Surrogate-model predictions

With ML-HSE06, we obtain for one Na atom in place of a host Al atom in the first coordination shell of a single Se atom replacing O in alpha-Al2O3 (R-3c) (remark: shallow levels aren't counted) a transition level for +3/+2 relative to the VBM of 0.77 eV.